Provenance: each value below was estimated by a machine-learned model emulating the named method, and none was calculated or measured. Some random noise has been added.

In ML-estimated r2SCAN+rVV10, the separation energy per unit area (after relaxation, impurity kept on the side that minimizes the energy) associated with a film of Co(0001) on orthorhombic perovskite-type LaScO3(100) with 4.4 atoms of P per square nanometre at the interface (remark: this method failed a lab check: a work of adhesion's change between two substrates) is 0.9 J/m².
ML-estimated r2SCAN+rVV10 puts the relaxed adhesion energy (work per area to split the interface, minimized over which surface keeps the impurity) for a film of Au(111) on CeO2(110) (fluorite structure) with C at a dose of 2.4e14 cm^-2 at the interface (remark: this method failed a lab check: a work of adhesion's change between two substrates) at 1.08 J/m².
Evaluating the relaxed interfacial work of separation for Sb(0001) on Mo-ended SrMoO3(001) (cubic perovskite structure) with P at an areal density of 13.5 nm^-2 trapped beneath the film (remark: this method has passed no lab check, and failed one on pairs that react) with ML-estimated r2SCAN+rVV10 gives 0.6 J/m2.
The ML-estimated r2SCAN+rVV10 functional places the relaxed work of separation (cost per unit area of detaching the film, with the impurity on the more favourable face) for an interface holding 3.4e14 F atoms per square centimetre between Ta(110) and rock salt-type MgO(110) (remark: this method failed a lab check: a work of adhesion's change between two substrates) at 2.21 J/m2.
For a system consisting of the CuAu(101)/lithiophosphate-type Li3PO4(110) junction incorporating O impurities at 2.6e14 cm⁻² (remark: not checked against measurements), the ML-estimated r2SCAN impurity-modified work of separation is about 0.25 J/m².
ML-estimated r2SCAN+rVV10 film-substrate work of separation (including relaxation, with the impurity remaining on the surface where it is more stable) for the La(111)/Hf-ended aluminium diboride-type HfB2(0001) interface with 1.17 ML of N (remark: this method has passed no lab check, and failed one on pairs that react): about 3.6 J/m2.
Based on ML-estimated r2SCAN, the interfacial work of separation (both surfaces relaxed, impurity retained by the one that binds it more strongly) for the Tl(0001)/W2C(111) (ζ-Fe2N structure) interface with 6.1e14 atoms/cm² of Si (remark: not checked against measurements) is estimated at 0.9 J/m2.
Checked the ML-estimated r2SCAN+rVV10 work of separation for the Os(0001)/CaF2(111) (fluorite structure) junction incorporating 9.0 atoms/nm² of Ti (remark: this method failed a lab check: a work of adhesion's change between two substrates) and got about 1.3 J/m².
